Neural-network predictions (not simulated directly).

triclinic Li$_4$B$_9$S$_9$ in P$\bar{1}$, no. 2 | ML-r2SCANh | electronic permittivity: 3.86
SrZr(BO3)2 in Pmc21 | ML-HSE06 hybrid DFT | electronic permittivity: 3.08
orthorhombic Mg$_3$Sn$_2$O$_7$ in Cmc2$_1$, no. 36 | ML-r2SCAN meta-GGA | electronic permittivity: 3.61
YCa2Cr3S8 in R-3m | ML-r2SCAN and HSE06 | electronic permittivity: 5.80
rhombohedral ordered Mg$_{0.8}$Zn$_{0.2}$Se in R3m, no. 160 | ML-r2SCAN and r2SCAN+rVV10 | electronic permittivity: 4.62
rhombohedral Ca$_3$LaAs$_3$ in R3c, no. 161 | ML-r2SCAN meta-GGA | electronic permittivity: 9.9
NaAl2PS2 in F-43c | ML-r2SCAN meta-GGA | electronic permittivity by r2SCAN: 4.65
Zn2AgGaF8 in Cmmm, no. 65 | ML-r2SCAN meta-GGA | electronic permittivity: 2.46
orthorhombic SrHfS$_3$ in Pmc2$_1$, no. 26 | ML-r2SCAN and r2SCAN+rVV10 | electronic permittivity: 7.08
triclinic FeB$_2$F$_{12}$ in P$\bar{1}$, no. 2 | ML-r2SCAN+rVV10 and HSE06 | electronic permittivity: 2.36
monoclinic Na$_3$MnF$_7$ in Cm, no. 8 | ML-HSE06 hybrid DFT | electronic permittivity: 2.10
rhombohedral Ba$_3$Nb$_2$O$_8$ in R$\bar{3}$, no. 148 | ML-HSE06, on the structure from r2SCAN | electronic permittivity in HSE06: 3.30
monoclinic Cs$_4$Cd$_3$Te$_7$ in Cm, no. 8 | ML-r2SCAN meta-GGA | electronic permittivity by r2SCAN: 5.68
triclinic C$_5$H$_6$ClNO$_5$ in P$\bar{1}$, no. 2 | ML-HSE06 hybrid DFT | electronic permittivity: 2.66
cubic Cs$_2$Mg$_2$(SO$_4$)$_3$ in P2$_1$3, no. 198 | ML-HSE06 hybrid DFT | electronic permittivity: 2.40
hexagonal ordered CaAl$_{1.5}$Ga$_{2.5}$P$_4$ in P6$_3$/mmc, no. 194 | ML-r2SCAN and r2SCAN+rVV10 | electronic permittivity: 9.8
tetragonal AlBN$_2$ in I$\bar{4}$, no. 82 | ML-HSE06, on the structure from r2SCAN | electronic permittivity in HSE06: 4.43
TbGd2AlO6 in P1 | ML-r2SCAN meta-GGA | electronic permittivity by r2SCAN: 4.07
hexagonal Rb$_2$OsO$_3$ in P6$_3$/m, no. 176 | ML-HSE06 hybrid DFT | electronic permittivity: 2.78
orthorhombic BaBeGeSe$_4$ in Ama2, no. 40 | ML-HSE06 hybrid DFT | electronic permittivity: 5.35
SrLa8Te3O24 in P-31m | ML-HSE06 hybrid DFT | electronic permittivity: 3.71
orthorhombic Be$_3$Ti$_2$O$_7$ in Cmc2$_1$, no. 36 | ML-HSE06 hybrid DFT | electronic permittivity: 4.50
orthorhombic Cs$_2$Ag$_2$SiTe$_4$ in Ibam, no. 72 | ML-r2SCAN+rVV10 and PBEsol+U | electronic permittivity: 6.74
rhombohedral Sr$_3$WO$_6$ in R$\bar{3}$, no. 148 | ML-r2SCAN meta-GGA | electronic permittivity by r2SCAN: 3.64